Surrogate-model predictions

We ran estimated HSE06 on a defect pair of zirconium replacing aluminum and the aluminum self-interstitial in 2H-aluminum nitride and found that its association energy (> 0 is attractive) for (Zr_Al-Al_i)• formed from Zr_Al× + Al_i• is 1.47 eV. We ran ML-HSE06 on a defect pair of silver replacing aluminum and lanthanum replacing aluminum in sapphire (alumina) and found that its association energy (> 0 is attractive) for neutral defects is 0.9 eV. When a defect pair of rhenium replacing gallium and silicon replacing arsenic in ZB gallium arsenide is calculated with ML-predicted HSE06, the association energy (> 0 is attractive) for neutral defects is 1.21 eV. When a defect pair of indium replacing hafnium and a sodium interstitial in ferroelectric orthorhombic hafnium oxide is calculated with ML-estimated HSE06, the association energy (> 0 is attractive) for (In_Hf-Na_i)• formed from In_Hf× + Na_i• is 0.21 eV. We ran ML-predicted HSE06 on a defect pair of scandium replacing silicon and tungsten replacing hafnium in zircon-type hafnium silicate and found that its association energy (> 0 is attractive) for (Sc_Si-W_Hf)• formed from Sc_Si′ + W_Hf•• is 1.14 eV. We ran ML-estimated HSE06 on a defect pair of a chlorine interstitial and a hydrogen interstitial in diamond cubic silicon (Fd-3m) and found that its association energy (> 0 is attractive) for Fermi level at the valence band maximum is 0.13 eV. When C on B's site next to interstitial Na in BN (F-43m) is calculated with ML-estimated HSE06, the association energy (> 0 is attractive) for (C_B-Na_i)′′ formed from C_B′ + Na_i× + e⁻ is 2.13 eV. We ran ML-predicted HSE06 on a defect pair of sulfur replacing selenium and a zinc vacancy in zinc-blende ZnSe and found that its association energy (> 0 is attractive) for (S_Se-V_Zn)× formed from S_Se× + V_Zn× is 0.35 eV.